Output of a DFT surrogate for known or invented materials (not first-principles results).

* Zr6MnV5 (space group Immm): ML-r2SCAN interband part of Im ε(ω) at a photon energy of 1.5 eV 22.7
* Hf7ZrO16 (space group P-1), N on O's site, in the growth that favours it most: ML-r2SCAN with HSE06 band edges (remark: further charges may be stable) defect formation energy ΔH_D,q (q = +2, E_F = E_V) -0.31 eV
* MgCrAlO4 (space group P4_2/m): ML-r2SCAN zero-point energy 84 meV atom⁻¹
* manganese(II) hydride (MnH2) (space group P-3m1), temperature: 300 K: ML-r2SCAN+U+rVV10 frequency ω at which the normalized cumulative κ_L reaches 90% 208 cm^-1
* V3Sb2GaN (space group Fd-3m): ML-r2SCAN magnetization 0.007 T
* Mn3RhIrIn3 (space group P4_2/mmc): ML-r2SCAN Poisson's ratio ν 0.304
* Ca2Ir3PdGe4 (space group P-4m2): ML-r2SCAN lowest unscreened intraband plasma energy over electric-field directions 2.38 eV
* K2HfO3 (space group Pnma): ML-r2SCAN + SOC spin-splitting parameter α of the valence band 0.0000 eV Å
* Li2Si (space group Pnma): ML-r2SCAN absorption cross section per unit volume of a small sphere in water from 400 to 700 nm 13.4 μm²/μm³
* ordered Ta0.5Nb2.5Pd (space group P-4m2): ML-r2SCAN lowest plasmon energy ħω_pl 13.1 eV
* Sr3Bi2Te2S4 (space group R-3m): ML-r2SCAN and r2SCAN+rVV10 refr. index 2.88
* CrInO3 (space group R-3c): ML-r2SCAN volume per atom 10.9 Å^3/atom
* Sc2AlCoSi2Ni4Pt (space group Pmmm): ML-r2SCAN second-order elastic constant C44 96.6 GPa
* InGeSbS (space group P3m1): ML-r2SCAN+rVV10 shifted to the HSE06 gap photon energy at which the direct absorption coefficient reaches 1 μm⁻¹ 0.95 eV
* V3SbTe2 (space group Cmcm): ML-r2SCAN absorption cross section per unit volume of a small sphere in water from 400 to 700 nm 10.7 μm²/μm³
* La4As (space group I4/m): ML-r2SCAN cohesive energy per atom 4.34 eV/atom
* LaPdSi3 (space group P2/m): ML-r2SCAN solar absorptance α_s (opaque) 46.7 %
* Li2Ga4Bi6Br4O13 (space group P2_1): ML-r2SCAN predicted smallest direct gap 2.31 eV
* potassium fluoride (KF) (space group Pm-3m): ML-r2SCAN predicted V(dE_g/dV) -7.18 eV
* In5MnAu4 (space group P4/mmm): ML-r2SCAN second-order elastic constant C11 92 GPa
* SrPd2Al3 (space group Cmcm): ML-r2SCAN universal elastic anisotropy (A_U) 0.65
* Ca2ZnAu2 (space group P4/mbm): ML-r2SCAN VLT (10 nm film) 41.0 %
* Sc2GeN (space group P6_3/mmc): ML-r2SCAN+rVV10 interband part of Im ε(ω) at a photon energy of 0.5 eV 26.3
* NbAu3 (space group I4/mmm): ML-r2SCAN reflectance at a wavelength of 550 nm 50.7 %
* Ta7Be (space group Pmmm): ML-r2SCAN dip reflectivity R_dip 46.3 %
* C11H16N2 (space group P2_1): ML-r2SCAN r2SCAN band gap without spin-orbit coupling 3.43 eV
* Rb3Sc3US8 (space group R-3m): ML-r2SCAN+rVV10 spacing between the uppermost valence band and the next one of like spin 0.017 eV
* K4Ca3F10 (space group I4/mmm): ML-r2SCAN ab-plane hole mass 7.1 m₀
* Y4Sc2Zn2Cu2Au (space group P3): ML-r2SCAN paramagnetic Curie temperature θ_p 46 K
* Co18MnS20 (space group I4/mmm): ML-r2SCAN+U volume per atom 13.9 Å^3/atom
* Ca2Pt3CuSn4 (space group P-4m2): ML-r2SCAN interband part of Im ε(ω) at a photon energy of 1.5 eV 18.8
* Ba3ScSb3 (space group Cmce): ML-r2SCAN+rVV10 predicted smallest direct gap 1.08 eV